At the ML-r2SCAN+rVV10 shifted to the HSE06 gap level, C$_{12}$H$_{17}$NS (space group P1) shows an ideal solar cell efficiency for a 0.5 μm thick absorber with direct absorption only of 0.1 %.